Machine-learning estimates for materials that may not exist (not first-principles results).

According to an ML model of the study of adsorption in HSE06+D4 (starting from r²SCAN's structures), the (10-11) surface of PbV6S8 (R-3) has an adsorption energy of H by HSE06+D4 of -0.11 eV.
According to an ML model of the study of adsorption in HSE06+D4 (starting from r²SCAN+rVV10's structures), the (010) face of monoclinic Ba2AlTe4 (barium aluminum telluride) (P2_1/m) has an adsorption energy of OH by HSE06+D4 of -0.17 eV.
At the ML-RPBE level, the (110) face of tetragonal intermetallic Ta2RuAu (P4/mmm) shows an adsorption energy of CO by RPBE of -1.96 eV.
At the ML-RPBE level, the (001) face of tetragonal MgNiO2 (magnesium nickel oxide) (I4_1/amd) shows an adsorption energy of CO by RPBE of -0.29 eV.